| Crystal | Symmetry | Theory | Remark | Highest optical phonon frequency at Γ [cm-1] |
|---|---|---|---|---|
| tetragonal Cs3ZnH5 | I4/mcm, no. 140 | ML-DFT (r2SCAN) | without LO-TO splitting | 1507 |
| orthorhombic Y5Ge4 | Cmce, no. 64 | ML-DFT (r2SCAN) | without LO-TO splitting | 208 |
| orthorhombic HgGeS | Pmn21, no. 31 | ML-r²SCAN+rVV10 | without LO-TO splitting | 336 |
| triclinic C13H16N2O3Pd | P-1, no. 2 | ML-DFT (r2SCAN) | without LO-TO splitting | 3226 |
| Cu3(PS4)F3 | R3 | ML-DFT (r2SCAN) | without LO-TO splitting | 724 |
| rhombohedral NaNdSe2 | R-3m, no. 166 | ML-r²SCAN+rVV10 | without LO-TO splitting | 189 |
| triclinic ordered Ba0.75Sr0.25Al1.5Ga0.5O4 | P-1, no. 2 | ML-DFT (r2SCAN) | without LO-TO splitting | 908 |
| triclinic Ca4TiRu3Si4O20 | P-1, no. 2 | ML-PBE0 | without LO-TO splitting | 1025 |
| monoclinic CsDyMo2O8 | P2/c, no. 13 | ML-DFT (r2SCAN) | without LO-TO splitting | 958 |
| tetragonal FeSb2O6 | P42/mnm, no. 136 | ML-r²SCAN+U | without LO-TO splitting | 768 |
| trigonal Yb2O2(CN2) | P-3m1, no. 164 | ML-DFT (r2SCAN) | without LO-TO splitting | 2203 |
| tetragonal LaCu2Ge2 | I4/mmm, no. 139 | ML-DFT (r2SCAN) | without LO-TO splitting | 231 |
| hexagonal ordered NiTe1.5Se0.5 | P63mc, no. 186 | ML-DFT (r2SCAN) | without LO-TO splitting | 244 |
| CdGa2Se4 | I-4 | ML-r²SCANh | without LO-TO splitting | 256 |
| MoBSe3 | P-3m1 | ML-DFT (r2SCAN) | without LO-TO splitting | 764 |
| orthorhombic K2Mg(SO4)Cl2 | Pnma, no. 62 | ML-DFT (r2SCAN) | without LO-TO splitting | 1220 |
| tetragonal LiBaGe2F11 | I4/m, no. 87 | ML-DFT (r2SCAN) | without LO-TO splitting | 655 |
| orthorhombic ordered Cs2AmBr0.75Cl5.25 | Pnnm, no. 58 | ML-r²SCAN+rVV10 | without LO-TO splitting | 304 |
| cubic Cd4Ag3F12 | Im-3, no. 204 | ML-DFT (r2SCAN) | without LO-TO splitting | 414 |
| tetragonal La3O4I | P4/mmm, no. 123 | ML-hybrid DFT (HSE06) | without LO-TO splitting | 523 |
| monoclinic mercury(II) tungstate | C2/c, no. 15 | ML-DFT (r2SCAN) | without LO-TO splitting | 925 |
| tetragonal Ag2FeAs | P4mm, no. 99 | ML-DFT (r2SCAN) | without LO-TO splitting | 240 |
| cubic SrHf6C8 | Fm-3m, no. 225 | ML-DFT (r2SCAN) | without LO-TO splitting | 857 |
| orthorhombic nickel dioxide | Pna21, no. 33 | ML-DFT (r2SCAN) | without LO-TO splitting | 763 |
| CsAsF6 | R-3 | ML-DFT (r2SCAN) | without LO-TO splitting | 685 |
| triclinic BeCd7As2P14O48 | P-1, no. 2 | ML-DFT (r2SCAN) | without LO-TO splitting | 1309 |
| Li2TiTeO6 | R3 | ML-hybrid DFT (HSE06) | without LO-TO splitting | 792 |
| monoclinic Sr2Pd6CuSi | C2/m, no. 12 | ML-DFT (r2SCAN) | without LO-TO splitting | 356 |
| tetragonal La2GeWO8 | I-4, no. 82 | ML-DFT (r2SCAN) | without LO-TO splitting | 864 |
| monoclinic Cu(C4H4Si2)(PdCSi) | P21, no. 4 | ML-r²SCAN+rVV10 | without LO-TO splitting | 2885 |
| orthorhombic Sr2Sc2O5 | Pbam, no. 55 | ML-PBE0 | without LO-TO splitting | 734 |
| hexagonal HfRuSi | P-62m, no. 189 | ML-DFT (r2SCAN) | without LO-TO splitting | 407 |